# Values estimated by a neural network for possibly hypothetical materials (not calculations)

At the ML-r2SCAN level, KN3 (R-3m) shows an electronic dielectric permittivity εel (r2SCAN meta-GGA) of 2.24. According to ML-r2SCAN, Li3Si3Sn3GeB18 (P3) has an ε_inf of 9.2. According to ML-r2SCAN, C4H6CdO6 (P-1) has an electronic dielectric permittivity εel (r2SCAN meta-GGA) of 2.76. According to ML-HSE06, C2H14F2Fe2Te2O10S2 (P-1) has an ε_inf of 2.90. According to ML-r2SCAN, In4Ga2GeTe10 (I41/a) has an ε_inf of 10.0. According to ML-r2SCAN+U and PBEsol+U, Na2ZrMnO4 (P2/m) has an ε_inf of 3.93. According to ML-r2SCAN, AlTa3N6 (Cmcm) has an ε_inf of 9.4. According to ML-HSE06, CaSn2O5 (C2/m) has an ε_inf of 3.48. According to ML-HSE06, Mn3OF5 (Cmmm) has an ε_inf of 3.09. At the ML-HSE06 level, RbAgTeO3·3H2O (P31c) shows an ε_inf of 2.76. According to ML-r2SCAN, ZnGa4As4Te (I-4) has an electronic dielectric permittivity εel (r2SCAN meta-GGA) of 11.4. According to ML-HSE06, C7H7IN2O (P2/c) has an ε_inf of 3.16.